Q: What does ML-r²SCAN give for Li6Cd3Tl (P21/m, monoclinic)?
A: The elastic constant (C33) is 72 GPa.